Estimated by a model fitted to DFT

ML-HSE06 gives interstitial Cu with an interstitial Ni atom as its nearest neighbour in m-HfO2 a fixed-charge binding energy for Cu_i(+2) + Ni_i(+1) → Cu_i–Ni_i(+3) of -0.15 eV.

surrogate HSE06 predicts that substitutional Al on the Si site next to Cl at an interstitial site in 4H-SiC (P63mc) (remark: shallow levels aren't counted) has a ε(0/-2) above the valence band maximum of 2.89 eV.